Surrogate-model predictions

β-Ga2O3, Cl on O's site next to K on Ga's site | estimated HSE06 | pair binding energy for a Fermi level at the host's own trapped hole's level 0.26 eV
polar orthorhombic HfO2 (space group Pca21), Lu at a site normally held by Hf and substitutional Ta on the Hf site side by side | ML-HSE06 | binding energy (positive if they attract) (Lu_Hf(-1) + Ta_Hf(-2) → Lu_Hf–Ta_Hf(-3)) -0.07 eV
4H-SiC, extra, interstitial potassium atom beside substitutional platinum on the carbon sublattice | surrogate HSE06 | binding energy at E_F = the conduction band's bottom 1.41 eV
diamond cubic Si, nearest-neighbour pair of B on the Si sublattice and substitutional Ga on the Si site | ML-estimated HSE06 | energy lowering upon pairing, B_Si(-1) + Ga_Si(-1) + 2 h⁺ → B_Si–Ga_Si(0) 0.2 eV
HfZrO4 (space group Pc), nearest-neighbor pair of P on the Zr site and K on the Zr site, an ordered alloy | ML-HSE06 | binding energy (positive if they attract) (K_Zr(-3) + P_Zr(-1) → K_Zr–P_Zr(-4)) 0.34 eV
zinc-blende GaAs, nearest-neighbor pair of a F_i interstitial and a Be_Ga substitution | ML-estimated HSE06 | pair binding energy at total charge -2 -0.3 eV
wurtzite GaN, Ga at an interstitial site paired with the I-on-N substitution at nearest-neighbour distance | surrogate HSE06 | energy gain upon I_N(+2) + Ga_i(+3) → I_N–Ga_i(+5) -1.93 eV
C (space group Fd-3m), nearest-neighbor pair of a Co interstitial and As replacing a C atom | surrogate HSE06 | binding energy (positive if they attract) (As_C(+1) + Co_i(-1) → As_C–Co_i(0)) 2.31 eV